Estimated by a model fitted to DFT

| crystal | method | remark | result |
|---|---|---|---|
| tetragonal CuAu(110)/body-centered tetragonal In(110) stack | ML-estimated r²SCAN+rVV10 | - | work of interfacial separation 2 J/m² |
| rhombohedral PdCoO$_2$(01-15)/cubic Rb$_2$O(111) stack | ML-estimated r²SCAN+rVV10 | this method failed a lab check: work of separation | work of interfacial separation 1 J/m² |
| monoclinic Pb$_2$O$_3$(10-2)/tetragonal ZnF$_2$(101) stack | ML-estimated r²SCAN+rVV10 | - | work of interfacial separation 0.7 J/m² |
| orthorhombic VB(010)/cubic CsBr(110) stack | ML-estimated r²SCAN+rVV10 | this method failed a lab check: work of separation | work of interfacial separation 0.6 J/m² |
| cubic TiPtSn(100)/orthorhombic OsP$_2$(101) stack | ML-estimated r²SCAN+rVV10 | - | work of interfacial separation 2.7 J/m² |
| fcc Co(100)/orthorhombic TiSi(001) stack | ML-estimated r²SCAN+rVV10 | - | work of interfacial separation 3.8 J/m² |
| orthorhombic InI(010)/trigonal CdAs$_2$O$_6$(10-10) stack | ML-estimated r²SCAN+rVV10 | - | work of interfacial separation 0.8 J/m² |
| cuprite Cu$_2$O(111)/tetragonal Ba$_2$CaWO$_6$(101) stack | ML-estimated r²SCAN+rVV10 | - | work of interfacial separation 1.1 J/m² |
| P63/mmc BaNiO3(10-10) on Pnma LaCrO3(110) | ML-estimated r²SCAN+rVV10 | - | work of interfacial separation 1.2 J/m² |
| rhombohedral CrI$_3$(0001)/tetragonal PtS(100) stack | ML-estimated r²SCAN+rVV10 | - | work of interfacial separation 0.7 J/m² |
| R-3m PdCoO2(01-12) on I4/mmm In(101) | ML-estimated r²SCAN+rVV10 | - | work of interfacial separation 1.6 J/m² |
| Ti(0001)/brookite-structured TiO$_2$(001) stack | ML-estimated r²SCAN+rVV10 | this method failed a lab check: a work of adhesion's change between two substrates | work of separation (WoS) 3.5 J/m² |
| Fddd TiGe2(010) on P21/c As2Se3(010) | ML-estimated r²SCAN+rVV10 | this method failed a lab check: work of separation | work of interfacial separation 0.5 J/m² |
| Pm-3m CsAu(100) on Fd-3m CoCr2O4(100) | ML-estimated r²SCAN+rVV10 | - | work of interfacial separation 1.8 J/m² |
| rhombohedral InBO$_3$(10-11)/orthorhombic Ca$_2$SiO$_4$(010) stack | ML-estimated r²SCAN+rVV10 | - | work of interfacial separation 2.1 J/m² |
| tetragonal VNi$_3$(112)/orthorhombic BaCu$_2$Se$_2$(001) stack | ML-estimated r²SCAN+rVV10 | this method failed a lab check: work of separation | work of interfacial separation 2.7 J/m² |
| cubic TiRu(110)/tetragonal MgF$_2$(110) stack | ML-estimated r²SCAN+rVV10 | this method failed a lab check: work of separation | work of interfacial separation 0.9 J/m² |
| cubic LaPt$_2$(110)/C-type Pr$_2$O$_3$(110) stack | ML-estimated r²SCAN+rVV10 | this method failed a lab check: work of separation | work of interfacial separation 1.8 J/m² |
| rhombohedral LaSb$_5$O$_{12}$(10-14)/rhombohedral IrF$_3$(10-14) stack | ML-estimated r²SCAN+rVV10 | - | work of interfacial separation 2 J/m² |
| hexagonal Hf$_5$Si$_3$(10-10)/orthorhombic SrNbO$_3$(100) stack | ML-estimated r²SCAN+rVV10 | - | work of interfacial separation 2.8 J/m² |
| Pd(001)/C49-structured TiSi$_2$(001) stack | ML-estimated r²SCAN+rVV10 | this method has passed no lab check, and failed one on pairs that react | work of separation (WoS) 4.7 J/m² |
| bcc Cr(100)/tetragonal Ta$_3$B$_2$(110) stack | ML-estimated r²SCAN+rVV10 | - | work of interfacial separation 4.3 J/m² |
| I4/mmm HfH2(112) on P42/mnm ZnF2(100) | ML-estimated r²SCAN+rVV10 | this method failed a lab check: work of separation | work of interfacial separation 1.9 J/m² |
| tetragonal Mo$_5$Si$_3$(110)/hexagonal Tc(0001) stack | ML-estimated r²SCAN+rVV10 | - | work of interfacial separation 5 J/m² |